Within ML-r2SCAN, Hf₉Zr₃In₄B₃C [Pm] is found to have an estimated bandgap energy of 0.00 eV.
Within ML-r²SCAN on a learned potential's paths, gallium diffusing interstitially in TaNb₃In₂Ga₃O₁₄ [F222] (ion charge: 2, path: the easiest) is found to have an Em of 0.90 eV.
Ni13Bi12Pt3Rh3 [P21/m] was studied in ML-r2SCAN, where its estimated bandgap energy equals 0.00 eV.
Within ML-r2SCAN, SrMn₂Al₄CuRh₄S₁₄ [C2/m] is found to have a formation energy of -1.07 eV/atom.
A calcium-on-aluminum antisite in calcium thioaluminate [Fddd] was studied in ML-HSE06 (remark: further charges may be stable), where its acceptor ionization energy (-1/0) equals 0.88 eV.
A dilute Ir solute in Mo [Im-3m] was studied in ML-r2SCAN, where its ΔH_sol (elemental solute reference) equals 0.34 eV.
Aluminum replacing lanthanum in BaLaAuSeS₂ [Cmcm] was studied in ML-HSE06 (remark: further charges may be stable), where its transition level ε(0/+1) measured from the VBM equals 0.15 eV.
the TaS₂/1L-h-BN junction was studied in ML-r²SCAN+rVV10, where its unrelaxed work of adhesion equals 0.28 J m⁻².
Ga3Pd on amorphous Al2O3 was studied in ML-r2SCAN (remark: a learned potential made the glass), where its unrelaxed W_sep equals 0.64 J m⁻².
Within ML-r²SCAN+rVV10 with HSE06 band edges, the F4̄3m AlAs(110)/Pm3̄m SrTiO₃(110) heterojunction, fit 2 is found to have a valence band offset of the film with respect to the substrate of 3.03 eV.
BaCaZr₂O₆ [R3] was studied in ML-r2SCAN, where its formation energy equals -3.53 eV/atom.
Within ML-HSE06, the (102) surface of K2B4O5(OH)4 [Pbcn] (from the bulk band edges) is found to have an ionization potential (IP) of 7.34 eV.